| crystal | symmetry | method | formation energy [eV per atom] |
|---|---|---|---|
| tetragonal FeRh2Ge | No. 123 | ML-r²SCAN | -0.35 |